* orthorhombic Ir1 Ti1 V2 (space group Ama2): ML-DFT (PBEsol) enthalpy of formation -0.5 eV per atom